Estimated by a model fitted to DFT

## SiC (F-43m), Co migration by the vacancy mechanism, 3C, on C's site, paired with a vacancy of C, charge -1
estimated r2SCAN meta-GGA results
migration barrier: 4.7 eV